Approximate values from a learned model for possibly hypothetical materials (not simulated directly)

We ran ML-r2SCAN meta-GGA on Cu with S in solid solution (500 K) and found that its grain boundary segregation free energy is -1.00 eV. When Ru in Co at 900 K is calculated with ML-r2SCAN meta-GGA, the grain boundary segregation free energy is -0.23 eV. We ran ML-r2SCAN meta-GGA on Ag with Sn in solid solution (900 K) and found that its grain boundary segregation free energy is -0.13 eV. When Ca in Pt at 650 K is calculated with ML-r2SCAN meta-GGA, the grain boundary segregation free energy is -0.80 eV. When Sb in Rh at 850 K is calculated with ML-r2SCAN meta-GGA, the grain boundary segregation free energy is -0.64 eV. When Al with F in solid solution (700 K) is calculated with ML-r2SCAN meta-GGA, the grain boundary segregation free energy is -0.74 eV. When Cu with Ge in solid solution (450 K) is calculated with ML-r2SCAN meta-GGA, the grain boundary segregation free energy is -0.40 eV. When Ti in Cu at 700 K is calculated with ML-r2SCAN meta-GGA, the grain boundary segregation free energy is -0.43 eV. We ran ML-r2SCAN meta-GGA on Ta with Zn in solid solution (550 K) and found that its grain boundary segregation free energy is -0.81 eV. When Ag with Br in solid solution (500 K) is calculated with ML-r2SCAN meta-GGA, the grain boundary segregation free energy is -0.55 eV. When F solute in hcp Co at 500 K is calculated with ML-r2SCAN meta-GGA, the grain boundary segregation free energy is -1.15 eV. When Al with Be in solid solution (550 K) is calculated with ML-r2SCAN meta-GGA, the grain boundary segregation free energy is -0.38 eV. When Ti with Pd in solid solution (900 K) is calculated with ML-r2SCAN meta-GGA, the grain boundary segregation free energy is -0.32 eV. We ran ML-r2SCAN meta-GGA on Be in hcp Co at 650 K and found that its grain boundary segregation free energy is -0.28 eV. We ran ML-r2SCAN meta-GGA on Li in Pd at 900 K and found that its grain boundary segregation free energy is 0.00 eV. When Cu with Be in solid solution (700 K) is calculated with ML-r2SCAN meta-GGA, the grain boundary segregation free energy is -0.40 eV. When W with Ge in solid solution (750 K) is calculated with ML-r2SCAN meta-GGA, the grain boundary segregation free energy is -1.49 eV. We ran ML-r2SCAN meta-GGA on Cu with Ga in solid solution (800 K) and found that its grain boundary segregation free energy is -0.22 eV. We ran ML-r2SCAN meta-GGA on Ag with F in solid solution (600 K) and found that its grain boundary segregation free energy is -0.61 eV. We ran ML-r2SCAN meta-GGA on Cu with Se in solid solution (750 K) and found that its grain boundary segregation free energy is -0.79 eV. We ran ML-r2SCAN meta-GGA on Li in Ag at 750 K and found that its grain boundary segregation free energy is -0.09 eV. When Mo with N in solid solution (650 K) is calculated with ML-r2SCAN meta-GGA, the grain boundary segregation free energy is -2.13 eV. When Ag with In in solid solution (450 K) is calculated with ML-r2SCAN meta-GGA, the grain boundary segregation free energy is -0.14 eV. When Au with Pb in solid solution (600 K) is calculated with ML-r2SCAN meta-GGA, the grain boundary segregation free energy is -0.47 eV.